Machine-learning estimates for materials that may not exist (not calculations):

Crystal & Space group & System & Functional & Remark & Result \\
\hline
NaLi$_3$HfSe$_4$ & P$\bar{4}$3m & - & ML-r²SCAN+rVV10 & without LO-TO splitting & highest phonon wavenumber at q = 0 (without LO–TO splitting) 366 1/cm \\
CoGeN$_2$ & Pna2$_1$ & vacant nitrogen site & ML-HSE & further charges may be stable & (0/+) CTL above the VBM 1.64 eV \\